Machine-learning estimates, not calculations

crystal, theory, remark, work of separation [J/m^2]
P-6m2 MoP(10-10) on Pna21 BeSiN2(010), ML-predicted r²SCAN+rVV10, this method failed a lab check: work of separation, 1.12